Learned estimates of DFT results for real and hypothetical materials (not calculations)

[ML-r2SCAN+rVV10] CsK3Mg4F12 in Cmcm, (110) surface: VBM depth below vacuum = 7.25 eV
[ML-r2SCAN+rVV10 with HSE06 band edges] SrS2 (001) [I4/mcm] covered by GaSb (110) [F-43m], lattice match 2: ΔE_v (GaSb relative to SrS2) = 0.71 eV